{"formula": "melt-quenched amorphous In2O3–P2O5 (74 mol% In2O3, 26 mol% P2O5)", "xc": "ML-r2SCAN+rVV10", "remark": "a learned potential made the glass", "gravimetric density [g/cc]": 5.74}
{"formula": "amorphous In25Ge15S60", "xc": "ML-r2SCAN+rVV10", "remark": "a learned potential made the glass", "gravimetric density [g/cc]": 4.00}
{"formula": "melt-quenched amorphous Si0.99Zn0.01O0.07N1.28", "xc": "ML-r2SCAN+rVV10", "remark": "a learned potential made the glass", "gravimetric density [g/cc]": 3.05}
{"formula": "melt-quenched amorphous Si0.94La0.06O1.46N0.34", "xc": "ML-r2SCAN+rVV10", "remark": "a learned potential made the glass", "gravimetric density [g/cc]": 2.70}
{"formula": "amorphous Ge9Se81Te10", "xc": "ML-r2SCAN+rVV10", "remark": "a learned potential made the glass", "gravimetric density [g/cc]": 4.39}
{"formula": "amorphous As30Ge16Se54", "xc": "ML-r2SCAN+rVV10", "remark": "a learned potential made the glass", "gravimetric density [g/cc]": 4.34}
{"formula": "melt-quenched amorphous La2O3–MgO–B2O3 (36.1 mol% La2O3, 61.1 mol% MgO, 2.8 mol% B2O3)", "xc": "ML-r2SCAN+rVV10", "remark": "a learned potential made the glass", "gravimetric density [g/cc]": 5.16}
{"formula": "melt-quenched amorphous Sb26P23Se36S15 (at.%)", "xc": "ML-r2SCAN+rVV10", "remark": "a learned potential made the glass", "gravimetric density [g/cc]": 4.30}
{"formula": "amorphous Co62Fe10Mo23B5", "xc": "ML-r²SCAN", "remark": "a learned potential made the glass", "gravimetric density [g/cc]": 9.11}
{"formula": "melt-quenched amorphous Hf0.71Si0.29O1.69N0.21", "xc": "ML-r2SCAN+rVV10", "remark": "a learned potential made the glass", "gravimetric density [g/cc]": 7.54}
{"formula": "amorphous Co50Nb27Si14Al9", "xc": "ML-r²SCAN", "remark": "a learned potential made the glass", "gravimetric density [g/cc]": 7.74}
{"formula": "melt-quenched amorphous SnO2–Nb2O5–WO3–ZnO (47.2 mol% SnO2, 12.4 mol% Nb2O5, 22.5 mol% WO3, 18 mol% ZnO)", "xc": "ML-r2SCAN+rVV10", "remark": "a learned potential made the glass", "gravimetric density [g/cc]": 5.93}
{"formula": "melt-quenched amorphous SiO2–HfO2–ZrO2–B2O3 (60.4 mol% SiO2, 25 mol% HfO2, 10.4 mol% ZrO2, 4.2 mol% B2O3)", "xc": "ML-r2SCAN+rVV10", "remark": "a learned potential made the glass", "gravimetric density [g/cc]": 4.01}
{"formula": "melt-quenched amorphous Ge55Sb7Se38 (at.%)", "xc": "ML-r2SCAN+rVV10", "remark": "a learned potential made the glass", "gravimetric density [g/cc]": 4.98}
{"formula": "melt-quenched amorphous In44Ge28Se28 (at.%)", "xc": "ML-r2SCAN+rVV10", "remark": "a learned potential made the glass", "gravimetric density [g/cc]": 5.91}
{"formula": "amorphous W40Si35Zn25 oxide", "xc": "ML-r2SCAN+rVV10", "remark": "a learned potential made the glass", "gravimetric density [g/cc]": 4.53}
{"formula": "amorphous Zr51Al28Cu21", "xc": "ML-r²SCAN", "remark": "a learned potential made the glass", "gravimetric density [g/cc]": 5.95}
{"formula": "melt-quenched amorphous Si0.53Al0.25Zr0.12B0.1O0.82N0.67", "xc": "ML-r2SCAN+rVV10", "remark": "a learned potential made the glass", "gravimetric density [g/cc]": 3.15}
{"formula": "melt-quenched amorphous In2O3–WO3–HfO2–SnO2 (40.8 mol% In2O3, 29.6 mol% WO3, 21.1 mol% HfO2, 8.5 mol% SnO2)", "xc": "ML-r2SCAN+rVV10", "remark": "a learned potential made the glass", "gravimetric density [g/cc]": 7.25}
{"formula": "melt-quenched amorphous In19As16S65 (at.%)", "xc": "ML-r2SCAN+rVV10", "remark": "a learned potential made the glass", "gravimetric density [g/cc]": 3.59}
{"formula": "melt-quenched amorphous SiO2–La2O3–B2O3 (76.5 mol% SiO2, 20.4 mol% La2O3, 3.1 mol% B2O3)", "xc": "ML-r2SCAN+rVV10", "remark": "a learned potential made the glass", "gravimetric density [g/cc]": 3.86}
{"formula": "melt-quenched amorphous Al2O3–Bi2O3–Y2O3–TiO2 (51.9 mol% Al2O3, 18.5 mol% Bi2O3, 14.8 mol% Y2O3, 14.8 mol% TiO2)", "xc": "ML-r2SCAN+rVV10", "remark": "a learned potential made the glass", "gravimetric density [g/cc]": 5.02}
{"formula": "melt-quenched amorphous Ge61Si12Se27 (at.%)", "xc": "ML-r2SCAN+rVV10", "remark": "a learned potential made the glass", "gravimetric density [g/cc]": 4.68}
{"formula": "melt-quenched amorphous ZnO–TiO2–HfO2–Ta2O5 (46.2 mol% ZnO, 31.8 mol% TiO2, 19.5 mol% HfO2, 2.6 mol% Ta2O5)", "xc": "ML-r2SCAN+rVV10", "remark": "a learned potential made the glass", "gravimetric density [g/cc]": 6.21}
{"formula": "melt-quenched amorphous In51Ag35Te14 (at.%)", "xc": "ML-r2SCAN+rVV10", "remark": "a learned potential made the glass", "gravimetric density [g/cc]": 7.31}
{"formula": "amorphous Mg58Si42 oxynitride with 44% N", "xc": "ML-r2SCAN+rVV10", "remark": "a learned potential made the glass", "gravimetric density [g/cc]": 2.89}
{"formula": "melt-quenched amorphous WO3–Al2O3–Y2O3 (70.1 mol% WO3, 17.5 mol% Al2O3, 12.3 mol% Y2O3)", "xc": "ML-r2SCAN+rVV10", "remark": "a learned potential made the glass", "gravimetric density [g/cc]": 5.27}
{"formula": "melt-quenched amorphous Fe89Co3P3H5 (at.%)", "xc": "ML-r²SCAN", "remark": "a learned potential made the glass", "gravimetric density [g/cc]": 7.48}
{"formula": "melt-quenched amorphous GeO2–TeO2–La2O3–SiO2 (63.5 mol% GeO2, 20.1 mol% TeO2, 5.8 mol% La2O3, 10.6 mol% SiO2)", "xc": "ML-r2SCAN+rVV10", "remark": "a learned potential made the glass", "gravimetric density [g/cc]": 4.47}
{"formula": "melt-quenched amorphous ZrO2–SiO2–Ta2O5–HfO2 (57.9 mol% ZrO2, 28.4 mol% SiO2, 5.3 mol% Ta2O5, 8.4 mol% HfO2)", "xc": "ML-r2SCAN+rVV10", "remark": "a learned potential made the glass", "gravimetric density [g/cc]": 5.20}
{"formula": "melt-quenched amorphous Zr0.89Al0.11O0.8N0.77", "xc": "ML-r2SCAN+rVV10", "remark": "a learned potential made the glass", "gravimetric density [g/cc]": 5.39}
{"formula": "a-Co66Fe6B28 (at.%)", "xc": "ML-r²SCAN", "remark": "a learned potential made the glass", "gravimetric density [g/cc]": 8.08}